Machine-learning estimates, not calculations

nickel arsenide (101̄0)/tetragonal barium titanate (210) junction / estimated r2SCAN+rVV10 (remark: this method failed a lab check: work of separation) / interface separation energy 0.79 J/m2
R-3c Ga2O3(0001) on Fm-3m K2Te(111) / estimated r2SCAN+rVV10 / interface separation energy 0.74 J/m2